Predictions of a model fitted to DFT for materials that may not exist (not calculations):

When Y₂Ti₃P₉Pd₄Rh₁₂ (space group P2/m, No. 10) is calculated with ML-DFT-PBEsol, the intrinsic resistivity at 300 K is 118 μΩ-cm.
When Zr₅V₂₁Fe₁₄ (space group I4/mmm, No. 139) is calculated with ML-DFT (r2SCAN), the intrinsic resistivity at 300 K is 57 μΩ-cm.
We ran ML-DFT-PBEsol on Y₈Rh₅N₁₂ (space group C2/m, No. 12) and found that its intrinsic resistivity at 300 K is 125 μΩ-cm.
When Zr₄NbN₄ (space group I4/m, No. 87) is calculated with ML-DFT (r2SCAN), the intrinsic resistivity at 300 K is 41.0 μΩ-cm.
We ran ML-DFT-PBEsol on Heusler Fe₂VGe and found that its intrinsic resistivity at 300 K is 25.0 μΩ-cm.
We ran ML-DFT (r2SCAN) on ScAu4 (space group I4/m) and found that its intrinsic resistivity at 300 K is 10.5 μΩ-cm.
We ran ML-DFT (r2SCAN) on Ca₃Ru (space group Pnma, No. 62) and found that its intrinsic resistivity at 300 K is 40.9 μΩ-cm.
When Pr₂IrCu (space group P2₁/m, No. 11) is calculated with ML-DFT (r2SCAN), the intrinsic resistivity at 300 K is 35.7 μΩ-cm.
When VGa₃ (space group Imm2, No. 44) is calculated with ML-DFT (r2SCAN), the intrinsic resistivity at 300 K is 39.1 μΩ-cm.
When C₂Co (space group I4/mcm, No. 140) is calculated with ML-DFT (r2SCAN), the intrinsic resistivity at 300 K is 17.1 μΩ-cm.
We ran ML-DFT (r2SCAN) on CsNb₃RhPb₁₂ (space group Pm3̄n, No. 223) and found that its intrinsic resistivity at 300 K is 133 μΩ-cm.
We ran ML-DFT (r2SCAN) on Hf₄SO₂ (space group Cmcm, No. 63) and found that its intrinsic resistivity at 300 K is 79 μΩ-cm.
We ran ML-DFT (r2SCAN) on Ta₃W (space group Fm3̄m, No. 225) and found that its intrinsic resistivity at 300 K is 9.6 μΩ-cm.
When HoAl2Si2 (space group P-3m1) is calculated with ML-DFT-PBEsol, the intrinsic resistivity at 300 K is 13.6 μΩ-cm.
When L21 Pd₂HfIn is calculated with ML-DFT (r2SCAN), the intrinsic resistivity at 300 K is 51 μΩ-cm.
We ran ML-DFT (r2SCAN) on ScTi₃N₄ (space group Pm3̄m, No. 221) and found that its intrinsic resistivity at 300 K is 19.3 μΩ-cm.